Estimates, from a fitted model

Columns: ML-estimated mean atomic volume [Å³ per atom]; ML-estimated elastic modulus [GPa]; ML-estimated Debye temperature [kelvin]; ML-estimated bulk modulus K [GPa]; ML-estimated formation enthalpy [eV atom⁻¹]
Ge$_2$N: 16.49 121 379 67 0.00
Ca$_3$ErRhO$_6$: 12.70 174 463 137 -3.0
CrMn3O8: 11.09 135 505 107 -1.9
VAuCl$_3$: 22.5 28.7 147 23.1 -1.1
Ba$_3$P$_3$IO$_{10}$: 17.34 66 309 56 -3.0
DyAgS$_2$: 22.5 63 224 63 -1.5
Ag$_4$BrC$_6$H$_6$Nb$_5$O$_2$: 11.74 114 331 98 -0.49
BaPH$_5$O$_6$: 10.81 40.7 326 35.5 -1.9
HoZnCuS$_3$: 19.62 86 286 66 -1.4
La$_5$Fe$_2$S$_2$: 26.3 63 199 55 -1.0
KAl3H6W2O14: 10.94 93 430 48.9 -2.2
CsNi0.05Cu0.95BP2O8 (P-1): 13.84 64 349 38.6 -2.3
AsBrF3: 19.80 16.7 161 11.6 -1.7
Mn$_2$V$_2$ZnO$_9$F$_2$: 11.97 112 446 82 -2.2
Mo0.78Ge0.22S2: 18.40 94 330 66 -0.8
CsPO$_3$: 18.75 29.8 229 23.6 -2.6
K$_2$Co$_3$N$_{24}$: 14.94 27.6 268 20.6 0.40
TmNaSe$_2$: 24.9 67 246 42.9 -1.9
Ba2ClMo2O8Ta: 15.33 124 340 88 -2.8
AuCrS₄: 19.32 67 259 44.1 -0.43
TaEuSi: 22.3 104 225 70 -0.52
K$_2$Se$_5$O$_{16}$: 15.21 36.8 263 24.2 -0.9
Ce$_3$AlC: 25.5 83 232 56 -0.44
KC$_3$O$_2$SLi: 15.30 31.2 300 23.7 -1.0
CeO₉Ru₂Sr₃: 13.51 132 381 137 -2.5
KMgCl$_3$: 24.2 38.2 293 29.3 -2.3
LiDy$_2$I$_5$: 34.4 26.3 136 20.6 -1.5
Fe$_2$CuNb$_4$O$_{14}$: 11.24 187 509 191 -2.4
KCr$_2$Pb$_{0.9}$Ba$_{0.1}$F$_9$: 14.22 64 318 48.1 -2.9
K$_6$Be$_8$S$_{11}$: 20.2 52 366 35.4 -1.3
Rb$_2$Mo$_2$S$_3$O$_{16}$: 14.89 41.4 280 24.0 -1.8
CuGe$_7$H$_4$C$_4$: 15.39 53 288 34.3 0.24